Surrogate-model predictions

ML-estimated r²SCAN+rVV10 run on hexagonal Ti2AlC(0001)/cubic V(100) finished: interfacial work of separation = 3.9 J/m2